Machine-learning estimates, not calculations

Crystal; Method; Remark; Work of separation W_sep [J/m^2]
C2/m CoGe(001) on Fm-3m VH2(111); estimated r2SCAN+rVV10; -; 2.76
Cmcm ZrGe2(010) on Fm-3m CeO2(110); estimated r2SCAN+rVV10; this method failed a lab check: work of separation; 2.75
F-43m BN(111)A on P4/nmm SrHBr(001); estimated r2SCAN+rVV10; -; 0.65
film of Er(0001) [P6₃/mmc] on Sr₄P₂O(101) [I4/mmm]; estimated r2SCAN+rVV10; this method failed a lab check: work of separation; 1.3
film of YMg(100) [Pm-3m] on Nd₂O₃(01-11) [P-3m1]; estimated r2SCAN+rVV10; this method failed a lab check: work of separation; 1.51
film of MgAu(110) [Pm-3m] on YScO₃(100) [Pnma]; estimated r2SCAN+rVV10; this method failed a lab check: work of separation; 1.34
film of Sn(110) [I4₁/amd] on YF₃(010) [Pnma]; estimated r2SCAN+rVV10; this method failed a lab check: work of separation; 0.28
P213 PtAl(100) on Pm-3m SmRh(100); estimated r2SCAN+rVV10; -; 3.76
film of Sr₃SiO(010) [Pnma] on Ba₃SiO₅(001) [I4/mcm]; estimated r2SCAN+rVV10; -; 2.09
Co(0001) on CaWO4(112) (scheelite structure); estimated r2SCAN+rVV10; this method failed a lab check: a work of adhesion's change between two substrates; 0.83
Ir(001) on Zr-ended Zr2SnC(0001) (211 MAX structure); estimated r2SCAN+rVV10; this method has passed no lab check, and failed one on pairs that react; 6.03
film of TaN(10-11) [P-6m2] on ZrRh₃(100) [Pm-3m]; estimated r2SCAN+rVV10; -; 4.89
film of ZrSiS(001) [P4/nmm] on YCu₅(0001) [P6/mmm]; estimated r2SCAN+rVV10; -; 1.83
film of TiSb₂(110) [I4/mcm] on ThNi₂(10-10) [P6/mmm]; estimated r2SCAN+rVV10; -; 3.29
R-3m Ti5Al2C3(0001) on Fd-3m LuIr2(110); estimated r2SCAN+rVV10; -; 5.01
Be(0001) on Ti5Si3(10−10) (Mn5Si3 structure); estimated r2SCAN+rVV10; this method has passed no lab check, and failed one on pairs that react; 3.15
Cu₃Au(111) on top of C49-structured TiSi₂(010); estimated r2SCAN+rVV10; this method has passed no lab check, and failed one on pairs that react; 2.89
film of YbSi₂(11-21) [P6/mmm] on V₅Si₃(100) [I4/mcm]; estimated r2SCAN+rVV10; -; 3.9
film of MnIr(110) [P4/mmm] on RbLaSe₂(0001) [R-3m]; estimated r2SCAN+rVV10; this method failed a lab check: work of separation; 0.38
P-3m1 BaMg2As2(10-11) on I4/mmm Sr4As2O(110); estimated r2SCAN+rVV10; -; 0.93
P4/mmm CoPt(001) on P63/mmc Ti2AlN(10-10); estimated r2SCAN+rVV10; -; 3.07
R-3m PtTe(0001) on Pbcn W2C(101); estimated r2SCAN+rVV10; -; 2.31
film of Y₂BiO₂(101) [I4/mmm] on Al₅C₃N(0001) [P6₃/mmc]; estimated r2SCAN+rVV10; this method failed a lab check: work of separation; 1
film of PaN(111) [Fm-3m] on Nb(100) [Im-3m]; estimated r2SCAN+rVV10; -; 3.78
film of PtSi(100) [Pnma] on TaN(10-10) [P-6m2]; estimated r2SCAN+rVV10; -; 1.89
film of ScS(100) [Fm-3m] on LiF(100) [Fm-3m]; estimated r2SCAN+rVV10; this method failed a lab check: work of separation; 0.33
Pm-3m YB6(111) on I4/mmm Ba2ZnN2(001); estimated r2SCAN+rVV10; this method failed a lab check: work of separation; 0.86
film of MnIr(112) [P4/mmm] on V₃Si(110) [Pm-3n]; estimated r2SCAN+rVV10; -; 5.49
film of AcOCl(001) [P4/nmm] on LaAlO₃(01-12) [R-3c]; estimated r2SCAN+rVV10; -; 0.51
film of NiAl(110) [Pm-3m] on Nb₃Al₂C(100) [P4₁32]; estimated r2SCAN+rVV10; -; 3.41
film of Pa(110) [I4/mmm] on Si(100) [Fd-3m]; estimated r2SCAN+rVV10; this method failed a lab check: work of separation; 3.24
Zn(0001) on top of Si-ended V₃Si(111); estimated r2SCAN+rVV10; this method has passed no lab check, and failed one on pairs that react; 2.46